formula & symmetry & method & surface energy σ [J/m^2] \\
\hline
(101) NaMgP surface & C222$_1$ & ML-r²SCAN & 0.62 \\